Estimated by a model fitted to DFT

3C-SiC in F-43m, Cl_C-P_C complex by surrogate HSE06 (remark: shallow levels aren't counted) => energy of the +2/+1 transition below the conduction band bottom 0.16 eV